film of CoAl(110) on LiF(001) (rock salt structure) by ML-r2SCAN+rVV10 with HSE06 band edges => Ec − EF at the interface 6.02 eV
Ru(0001) on YF3(001) (β-YF3 structure) by ML-r2SCAN+rVV10 with HSE06 band edges => Ec − EF at the interface 4.31 eV